Rough figures, taken from calculations and perturbed at random.

Entry for vacancy-assisted diffusion of substitutional Sn on Ni sites in Ni (Fm-3m, fcc): approximate r²SCAN vacancy formation energy = 1.1 eV.
What does approximate r²SCAN give for the vacancy formation energy of vacancy-assisted diffusion of substitutional Ru on W sites in W (Im-3m, bcc)? 3.84 eV.
Our approximate r²SCAN estimate of the vacancy formation energy for vacancy-assisted diffusion of substitutional Al on Au sites in Au (Fm-3m, fcc) is about 0.42 eV.
Based on approximate r²SCAN, the vacancy formation energy for Ag migration by the vacancy mechanism in Nb (Im-3m, bcc, on Nb's site, paired with a vacancy of Nb) is estimated at about 2.47 eV.
For vacancy-assisted diffusion of substitutional Nb on Au sites in Au (Fm-3m, fcc), the approximate r²SCAN vacancy formation energy is 1.09 eV.
What does approximate r²SCAN give for the vacancy formation energy of vacancy-assisted diffusion of substitutional Sn on Ni sites in Ni (Fm-3m, fcc)? 1.6 eV.
Evaluating the vacancy formation energy for vacancy-assisted diffusion of substitutional Ti on Ni sites in Ni (Fm-3m, fcc) with approximate r²SCAN gives about 1.27 eV.
At the approximate r²SCAN level, the vacancy formation energy for vacancy-assisted diffusion of substitutional Ti on Rh sites in Rh (Fm-3m, fcc) is 2.0 eV.
Here the vacancy formation energy for Ru migration by the vacancy mechanism in Cu (Fm-3m, fcc, on Cu's site, paired with a vacancy of Cu) is given by approximate r²SCAN as 0.94 eV.
Note that the approximate r²SCAN vacancy formation energy for In migration by the vacancy mechanism in Ir (Fm-3m, fcc, on Ir's site, paired with a vacancy of Ir) is about 1.3 eV.
Approximate r²SCAN | vacancy-assisted diffusion of substitutional W on Cu sites in Cu (Fm-3m, fcc) | vacancy formation energy | 1.1 eV
For vacancy-assisted diffusion of substitutional In on Au sites in Au (Fm-3m, fcc), the approximate r²SCAN vacancy formation energy is 0.25 eV.
The approximate r²SCAN vacancy formation energy for vacancy-assisted diffusion of substitutional Pd on Al sites in Al (Fm-3m, fcc) is 0.2 eV.
The predicted vacancy formation energy for vacancy-assisted diffusion of substitutional Co on Nb sites in Nb (Im-3m, bcc), using approximate r²SCAN, is 2.9 eV.
